Predictions of a model fitted to DFT (not simulated directly).

Formula; Symmetry; Functional; Remark; Result
Ga4InSc3O12; R3; ML-DFT (r2SCAN); -; electron effective mass 0.4 electron masses
Na3Sr2SbO6; P1; ML-DFT (r2SCAN); without LO-TO splitting; highest zone-center phonon 602 cm⁻¹
Na2MgBr4; Pbam; ML-DFT (r2SCAN); without LO-TO splitting; highest zone-center phonon 259 cm⁻¹
face-centered cubic Pd (110) on top of cubic InAs (110); -; ML-r2SCAN+rVV10 with HSE06 band edges; this method failed a lab check; electron barrier -0.3 eV